# Approximate values from a learned model for real and hypothetical materials

| crystal | symmetry | theory | remark | predicted band gap [eV] |
|---|---|---|---|---|
| K4Rb2Li6CdHg2As6 | C2/m | ML-HSE06 with spin-orbit coupling | - | 1.04 |
| C6H12CuAs2O8 | Fdd2 | ML-HSE06 | - | 4.29 |
| YBi28Pd2Br35 | P63/mmc | ML-HSE06 | - | 1.32 |
| Ba2PbO2 | R-3m | ML-HSE06 | - | 0.19 |
| Ba2ZnCuMo2F14 | C2/c | ML-HSE06 | - | 2.63 |
| Y3CdAlS7 | P4/nmm | ML-HSE06 | - | 2.40 |
| ZnTa2(P2O7)3 | P21/c | ML-HSE06 | - | 5.15 |
| FeSc2TaS6 | Cmc21 | ML-GW (G0W0 from r2SCAN) | - | 0.42 |
| Pr2CaO4 | Cmce | ML-HSE06 | 4f levels left out | 4.47 |
| Ba4HfO4I4 | P21/c | ML-HSE06 | - | 4.81 |
| Cs6K3GaSb4 | P63/mmc | ML-HSE06 | - | 1.27 |
| C11H9F3RuS | P-1 | ML-HSE06 | - | 3.85 |
| AlSnN | P3m1 | ML-HSE06 | - | 0.00 |
| ScAl3 | Pm-3m | ML-HSE06 | - | 0.00 |
| LaV2GaRh2 | P-4 | ML-HSE06 | - | 0.00 |
| BP | F-43m | ML-HSE06+D3 | - | 1.97 |
| La5Nb2O12 | C2/m | ML-HSE06 | - | 1.57 |
| C3H9Br6Ba3O2Bi2 | P2221 | ML-HSE06 | - | 2.16 |
| KBa2LaF8 | Aem2 | ML-HSE06 | - | 8.84 |
| K2SiS3 (potassium metathiosilicate) | C2 | ML-HSE06 | - | 4.06 |
| CaU2Se2O10(OH)2·5H2O | P21 | ML-HSE06 | - | 4.39 |
| Ga3FeSn4F28 | P21/c | ML-HSE06 | - | 5.13 |
| MgZr(SO4)3 | R3c | ML-HSE06 | - | 6.05 |
| RaBaWO5 | Pnma | ML-HSE06 | - | 4.24 |